Estimated by a model fitted to DFT

The nitrogen–vacancy complex (N_Si–Vac_Ge) in zincblende SiGe (space group F-43m) (an ordered alloy) was studied in ML-predicted hybrid DFT (HSE06) (remark: shallow levels aren't counted), where its (0/−) level's depth below the conduction band minimum equals 0.73 eV.